Surrogate-model predictions

* V3S(110) on top of OsAl2(001): ML-estimated r²SCAN+rVV10 (remark: this method failed a lab check: work of separation) ideal work of separation (W_sep) 3.31 J/m²
* hexagonal C(0001) on top of Ni3Sn4(001): ML-estimated r²SCAN+rVV10 ideal work of separation (W_sep) 0.39 J/m²